# A fitted model's guesses for known or invented materials (not first-principles results)

Within ML-HSE06 + SOC, the Zn0.5625Cd0.4375Se0.375Te0.625/GaSb heterojunction on a (001) GaSb substrate (remark: this method failed a lab check) is found to have an E_c(second layer) - E_c(first layer) of 0.05 eV.